Estimates, from a fitted model

Dy3SbO3 is characterized by an ML-estimated volume per atom of 18.68 Å³.
props['Ca(AlH)2']['ML-estimated mean atomic volume'] = '14.6 Å³'
entry: NiPK15O11 | ML-estimated average atomic volume | 21 Å³ per atom
CsTe2O4F5 shows an ML-estimated volume per atom of around 17.96 Å³.
InFeCl6? ML-estimated average volume per atom is 24.9 Å³.
Slide 4: KLiAs2O6 at a glance
ML-estimated atomic volume Ω: 13.28 Å³
Exercise 4. Use the fact that the ML-estimated average volume per atom of B5H9La2O15Ti4 is 11.7 Å³/atom.
The ML-estimated average atomic volume of EuMn2IO9 is 11.73 Å³.